# Learned estimates of DFT results for real and hypothetical materials

We ran ML-r2SCAN on LaPtAuSn2 in P4/nmm and found that its colour CIELAB (L*) is 76.

When Sn3InV24Al4 in No. 115 is calculated with ML-r2SCAN, the colour CIELAB (L*) is 80.

We ran ML-r2SCAN+rVV10 on Sn2Ca2N in No. 11 and found that its colour CIELAB (L*) is 70.

We ran ML-r2SCAN on SbGa2 in I4/mmm and found that its colour CIELAB (L*) is 92.

We ran ML-r2SCAN on Pt2BaAs2 in No. 11 and found that its colour CIELAB (L*) is 72.

We ran ML-r2SCAN on SrNbZn2Al in Imm2 and found that its colour CIELAB (L*) is 77.

We ran ML-r2SCAN on InPdIrZn in No. 216 and found that its colour CIELAB (L*) is 78.

When Sn2Ag6Ti21Mg7Sr12 in No. 99 is calculated with ML-r2SCAN, the colour CIELAB (L*) is 78.

We ran ML-r2SCAN on InGa3S in No. 221 and found that its colour CIELAB (L*) is 88.

When MgPd2P in No. 194 is calculated with ML-r2SCAN, the colour CIELAB (L*) is 73.

We ran ML-r2SCAN on Nb2YAs2 in No. 139 and found that its colour CIELAB (L*) is 75.

When Zr2BP in No. 194 is calculated with ML-r2SCAN, the colour CIELAB (L*) is 71.